an ML model of a learned potential predicts that glassy silicon strontium titanium oxynitride (Si$_{0.64}$Sr$_{0.23}$Ti$_{0.13}$O$_{0.904}$N$_{0.578}$) has a density of 3.28 g/cm³.
ML-r²SCAN+rVV10 predicts that the KBr(100)/cubic LaAlO$_3$(110) interface (remark: this method failed a lab check) has a work of separation of 0.42 J/m².
ML-r²SCAN+rVV10, averaged at 300 K predicts that LiVO3 (R3c) has a mean hole mass of 3.02 mₑ.
ML-r2SCAN gives Ti$_4$Ge$_2$SeN (Fm$\bar{3}$m, #225) a bulk modulus of 142 GPa.
ML-r²SCAN+rVV10 with HSE06 band edges gives HgCdTe$_2$(001) [zincblende (100)]/RuTe$_2$(100) a valence offset (film less substrate) of 0.42 eV.
ML-HSE06 predicts that CaAl$_2$O$_4$ (Pnma, #62) has a static permittivity of 11.3.
ML-r2SCAN predicts that MnNbN (P4/nmm) has an estimated band gap of 0.00 eV.
ML-r²SCAN+rVV10 with HSE06 band edges gives CaF$_2$(110)/PbTe(100) a valence offset (film less substrate) of -4.99 eV.